Estimated by a model fitted to DFT

Crystal; Symmetry; System; Method; Result
zircon, ZrSiO4; -; Hf interstitial in the +2 charge state; ML-estimated HSE06; migration barrier 0.66 eV
GaSb; -; P on the Ga site paired with a Ga vacancy with charge -1, zinc-blende; ML-predicted r2SCAN; diffusion barrier 1.95 eV
fluorite-type CaF2; -; diffusion of interstitial vanadium, net charge +5; surrogate r²SCAN; migration barrier 2.37 eV
HfO2; Pca21; interstitially diffusing C with charge 0, polar orthorhombic; surrogate r2SCAN; kinetic barrier to long-range diffusion 1.39 eV
ZrO2; P21/c; boron migration by the interstitial mechanism, monoclinic, charge -1; surrogate r2SCAN; hopping barrier for long-range diffusion 1.67 eV
ZnS; F-43m; interstitial Co atom in charge state +2, zinc-blende; surrogate r2SCAN; rate-limiting migration barrier 0.51 eV
YF3; Pnma; Se_F–V_F pair carrying total charge -2, orthorhombic; surrogate r2SCAN; migration energy 2.34 eV
CdTe; -; interstitial N in charge state 0, zinc-blende; ML-estimated r2SCAN; energy barrier for diffusion (excluding formation) 0.84 eV
zinc-blende GaP; -; Au atom at an interstitial site, q = +1; estimated r2SCAN; hopping barrier for long-range diffusion 0.54 eV
Al2O3; R-3c; W migration by the interstitial mechanism, corundum, charge +6; ML-HSE06; hopping barrier for long-range diffusion 4.94 eV
AlAs; -; vacancy-mediated Se_As (V_As partner), q = 0, zinc-blende; ML-estimated HSE06; kinetic barrier to long-range diffusion 2.69 eV
wurtzite ZnO; -; Co_int in charge state +3; ML-r2SCAN; hopping barrier for long-range diffusion 1.21 eV
WS2; P63/mmc; vanadium migration by the interstitial mechanism, bulk 2H, charge +1; surrogate DFT (r2SCAN); migration barrier 1.13 eV
4H-SiC; -; interstitial P atom in the 0 charge state; estimated r2SCAN; migration energy 1.49 eV
SiO2; P3221; Re in interstitial configuration in the +1 charge state, α-quartz; ML-HSE06; migration barrier 1.46 eV
MoS2; P63/mmc; mobile interstitial Sb in the -1 charge state, bulk 2H; estimated r2SCAN; migration energy 0.92 eV